Estimates, from a fitted model

Columns: ML-estimated band gap [eV]; ML-estimated hardness [GPa]
Fe12Mg2Ca2O22, 1.94 8.8
Bi1.64P2.36, 0.39 1.81
CaSnN1.95As0.05 (R-3m), 2.32 8.6
WS1.6O0.4, 1.97 7.4
Ca4Ge3S9Br2, 2.87 2.23
IrP3S9, 1.98 2.21
TiEu2S4, 0.98 2.72
BiOBr0.32I0.68, 1.81 1.38